Properties predicted by machine learning for real and hypothetical materials

| Crystal | Symmetry | Method | Result |
|---|---|---|---|
| monoclinic RbZnCl3 | C2/m, #12 | ML-r²SCAN+rVV10 | effective mass of a hole (m*h) 3.3 mₑ |
| monoclinic Ba2Na2U2Cr3S12 | Cm, #8 | ML-r2SCAN | effective mass of a hole (m*h) 7.3 mₑ |
| monoclinic K2SnCl4F2 | C2/m, #12 | ML-r²SCAN+rVV10 | effective mass of a hole (m*h) 2.05 mₑ |
| triclinic C18H16FPO2S2 | P-1, #2 | ML-r²SCAN+rVV10 | effective mass of a hole (m*h) 10.2 mₑ |
| Si16O31 | C2 | ML-r²SCAN+rVV10 | effective mass of a hole (m*h) 7.9 mₑ |
| BaNb2N4 | Cc | ML-r2SCAN | effective mass of a hole (m*h) 3.7 mₑ |
| KSr2PaBeSb4 | I-42d | ML-r²SCAN+rVV10 | effective mass of a hole (m*h) 0.70 mₑ |
| monoclinic C4H4CaN2O4Re | P21/c, #14 | ML-r²SCAN+rVV10 | effective mass of a hole (m*h) 16.9 mₑ |
| K3YbSc2Cd3F18 | P-31c | ML-r²SCAN+rVV10 | effective mass of a hole (m*h) 43 mₑ |
| rhombohedral Mg3TeO6 | R3, #146 | ML-r²SCAN+U | effective mass of a hole (m*h) 5.1 mₑ |
| tetragonal Na2CaGeS4 | I-42m, #121 | ML-r²SCAN, averaged at 300 K, over all directions | direction-averaged hole mass 1.24 mₑ |
| rhombohedral TlSnCl3 | R3m, #160 | ML-HSE06 with spin-orbit coupling where it matters, averaged at 300 K, over all directions | direction-averaged hole mass from HSE06 0.49 mₑ |
| BaRa2Au6S4O2 | P4/mbm | an ML model of a calculation of effective masses (r²SCAN on HSE06's structure, without spin-orbit coupling) | direction-averaged hole mass 0.90 mₑ |
| monoclinic Co2TeW2SeO14 | P2/c, #13 | ML-r²SCAN+U | effective mass of a hole (m*h) 9.4 mₑ |
| monoclinic PbSn3O5 | P21, #4 | ML-r2SCAN | effective mass of a hole (m*h) 1.02 mₑ |
| orthorhombic NaAgPdCl4 | Pcca, #54 | ML-r²SCAN+rVV10 | effective mass of a hole (m*h) 2.38 mₑ |
| tetragonal SrCaLaBiO6 | P-4n2, #118 | ML-r2SCAN | effective mass of a hole (m*h) 4.0 mₑ |
| triclinic Tl2CrIn3O9 | P1, #1 | ML-r2SCAN | effective mass of a hole (m*h) 6.2 mₑ |
| triclinic B15H14O5S | P-1, #2 | ML-r²SCAN+rVV10 | effective mass of a hole (m*h) 12.0 mₑ |
| monoclinic Ca3Mg3(AsO4)4 | C2, #5 | ML-r2SCAN | effective mass of a hole (m*h) 9.0 mₑ |
| Rb2KAlF6 | Fm-3m | ML-r2SCAN | effective mass of a hole (m*h) 11.3 mₑ |
| monoclinic Ga2SnBr8 | C2/m, #12 | ML-r²SCAN+rVV10 | effective mass of a hole (m*h) 2.53 mₑ |
| triclinic BeV2O6 | P-1, #2 | ML-r²SCAN+U | effective mass of a hole (m*h) 4.9 mₑ |
| trigonal Ba8MgS8I4Cl6 | P-3, #147 | ML-r²SCAN+rVV10 | effective mass of a hole (m*h) 5.7 mₑ |